## Ca$_3$Hf$_2$SiO$_9$ (P6$_3$/m), T = 300 K
ML-r2SCAN results
monoisotopic lattice thermal conductivity: 1.74 W/(m·K)

## PbSnSe2 (R-3m)
ML-r2SCAN+rVV10 results
isotropic average of the lattice thermal conductivity tensor at 300 K without isotopic disorder (phonon Boltzmann equation, r2SCAN meta-GGA): 1.23 W/(m·K)

## Zn$_{24}$CdHg$_7$S$_{32}$ (C2/m), T = 300 K
ML-r2SCAN+rVV10 results
monoisotopic lattice thermal conductivity: 2.29 W/(m·K)

## Sr$_3$P$_4$ (Fdd2), temperature: 300
ML-r2SCAN results
isotropic average of the lattice thermal conductivity tensor at 300 K without isotopic disorder (phonon Boltzmann equation, r2SCAN meta-GGA): 2.42 W/(m·K)

## Zn$_6$GeO$_8$ (Fm$\bar{3}$m), T = 300 K
ML-r2SCAN results
monoisotopic lattice thermal conductivity: 5.6 W/(m·K)

## CaLaBO$_4$ (Pnma)
ML-r2SCAN results
isotropic average of the lattice thermal conductivity tensor at 300 K without isotopic disorder (phonon Boltzmann equation, r2SCAN meta-GGA): 3.5 W/(m·K)

## MgInAgTe3 (Imm2), temperature: 300
ML-r2SCAN+rVV10 results
isotropic average of the lattice thermal conductivity tensor at 300 K without isotopic disorder (phonon Boltzmann equation, r2SCAN meta-GGA): 1.73 W/(m·K)

## Ga$_3$MoO$_6$ (R$\bar{3}$), T = 300 K
ML-r2SCAN+U results
monoisotopic lattice thermal conductivity: 8.3 W/(m·K)

## Sr$_2$ZnBiP (P2$_1$/m)
ML-r2SCAN results
isotropic average of the lattice thermal conductivity tensor at 300 K without isotopic disorder (phonon Boltzmann equation, r2SCAN meta-GGA): 1.67 W/(m·K)

## NbFe$_5$Cu$_3$NiS$_{10}$ (P4$_2$/mmc), temperature: 300
ML-r2SCAN results
isotropic average of the lattice thermal conductivity tensor at 300 K without isotopic disorder (phonon Boltzmann equation, r2SCAN meta-GGA): 4.9 W/(m·K)

## K2CaSnS4 (I-42m), at 300 K
ML-r2SCAN results
monoisotopic lattice thermal conductivity: 1.36 W/(m·K)

## HgH$_{10}$C$_6$O$_2$ (C2), T = 300 K
ML-r2SCAN results
monoisotopic lattice thermal conductivity: 1.40 W/(m·K)